Learned estimates of DFT results for materials that may not exist (not calculations):

Si4Ge4Te3S9 (Fm-3m, no. 225) by ML-DD-r2SCANH with spin-orbit coupling → predicted band gap 2.19 eV
CaTl7F9 (P2) by ML-GW (G0W0 from r2SCAN) → predicted band gap 4.63 eV
CaMnIn4O8 (R3m) by ML-hybrid DFT (HSE06) → predicted band gap 1.21 eV
CrSi3(AsO4)6 (R3) by ML-hybrid DFT (HSE06) → predicted band gap 2.44 eV